YBiSe3 [P21/m, No. 11], In_{Bi} by ML-HSE06 hybrid DFT (remark: further charges may be stable) → charge-state transition level (0/−) referenced to the VBM 1.61 eV
Ba2PCl (0001) [R-3m] grown on AlF3 (01-12) [R-3c] by ML-r²SCAN+rVV10 with HSE06 band edges → valence band offset (Ba2PCl relative to AlF3) 7.04 eV
AlSiTaOxNy glass (Al:Si:Ta = 49:39:12, O:N = 74:26) by an ML model of a learned potential → ρ 3.58 g/cm3
ZrNi9Sn2 [P4/mmm, No. 123], (102) face by an ML model of the study of adsorption in HSE06+D4 (starting from r²SCAN's structures) → oxygen adsorption energy E_ads at the HSE06-D4 level -1.04 eV
Cu3Sn (001) [Pmmn]/V2MoO8 (010) [Cmm2] interface by ML-r²SCAN+rVV10 (remark: this method failed a lab check) → separation work 1.22 J m⁻²
Ta4Co5Si3 [Amm2], (001) surface by ML-RPBE → RPBE ΔE_ads(*N) -1.77 eV
YNi2 (100) [Fd-3m] deposited on SrMoO4 (001) [I41/a] by ML-r²SCAN+rVV10 with HSE06 band edges (remark: this method failed a lab check) → electron barrier height 0.51 eV
YCo [Cmcm, No. 63], paired Co-on-Y and Y-on-Co antisites, charge: 0 by ML-r2SCAN meta-GGA → formation energy of a close antisite pair 3.52 eV
Cs2AgTlF6 [Fm-3m, No. 225], at 300 kelvin by ML-r2SCAN meta-GGA → lattice contribution to thermal conductivity in the isotopically pure limit 0.79 W m-1 K-1
CoV2S6 [C2/m, No. 12] by ML-r²SCAN+rVV10 → E_f -0.77 eV/atom
BeSi2Sb2 [I-4, No. 82] by ML-r²SCAN+rVV10 → estimated bandgap 0.51 eV
amorphous Zr40Se26Te22W12 oxide by ML-r²SCAN+rVV10 (remark: a learned potential made the glass) → E_form -2.26 eV/atom